| Crystal | Method | Remark | Predicted Eg excluding tail states [eV] |
|---|---|---|---|
| glassy AsSe (atomic ratio As:Se = 8:92) | ML-r2SCAN+D3 | a learned potential made the glass | 1.63 |
| amorphous Sb17Ge17Se41S25 | ML-r2SCAN+D3 | a learned potential made the glass | 1.90 |